A fitted model's guesses for possibly hypothetical materials

[ML-DD-r2SCANH with spin-orbit coupling] ordered Hf₀.₄Zr₀.₆Br₂ (P6₃/mmc): estimated E_gap = 1.3 eV